Estimates for ideal, clean interfaces

formula  functional  remark  work of separation W_sep [J/m²]
R-3m Y2C(0001) on P63mc GaN(0001)A  ML-r2SCAN+rVV10  this method failed a lab check: work of separation  3.73
Cu3Au(111) on TiC(001) (rock salt structure)  ML-r2SCAN+rVV10  this method has passed no lab check, and failed one on pairs that react  2.14